* Rb$_2$Se$_3$ (010) on HfTe$_2$ (0001): ML-r²SCAN+rVV10 (remark: this method failed a lab check) work of separation 0.4 J/m²